Q: What does ML-r²SCAN give for GdAl2 (space group Imma)?
A: The cohesive energy is 4.25 eV/atom.